Rough figures, taken from calculations and perturbed at random.

Evaluating the pairing energy (neutral defects, positive = bound) for Al on Mg's site next to a vacancy of O in MgO (Fm-3m) with approximate HSE gives 0.22 eV.
In the case of a pair made of substitutional S on the O site and substitutional C on the O site (S(O)–C(O)) in monoclinic HfO2 (P2_1/c, #14) (remark: a level of C_O–S_O may be missing), the pairing energy (neutral defects, positive = bound) from approximate HSE is 2.21 eV.
In the case of a pair made of H at an interstitial site and substitutional Ta on the Zr site (H(i)–Ta(Zr)) in monoclinic ZrO2, the pairing energy (neutral defects, positive = bound) from approximate HSE is about 2.13 eV.
Approximate HSE pairing energy (neutral defects, positive = bound) for a pair made of substitutional Mg on the Ga site and substitutional Ge on the Ga site (Mg(Ga)–Ge(Ga)) in monoclinic Ga2O3: 3.84 eV.
The approximate HSE number for the pairing energy (neutral defects, positive = bound) of a pair made of a Sn substitutional and a S substitutional (Sn(C)–S(C)) in cubic diamond (C) (remark: S_C–Sn_C(0) has rearranged away from the named sites; the host may rearrange around S_C–Sn_C(0); S_C–Sn_C(0) may not be converged) is about -0.1 eV.
Our approximate HSE estimate of the pairing energy (neutral defects, positive = bound) for a pair made of substitutional Si on the Ga site and substitutional Si on the Ga site (Si(Ga)–Si(Ga)) in wurtzite GaN is -0.71 eV.
In this work, the pairing energy (neutral defects, positive = bound) for N on O's site next to interstitial Cu in monoclinic HfO2 (P21/c) at the approximate HSE level is 4.15 eV.
